## Zn(0001)/MgO(110) interface
ML-r²SCAN+rVV10 with HSE06 band edges results
electron barrier: 2.81 eV

## Pt(001) on LaAlO3(10−14) (rhombohedral perovskite structure)
ML-r²SCAN+rVV10 with HSE06 band edges results
electron barrier: 2.37 eV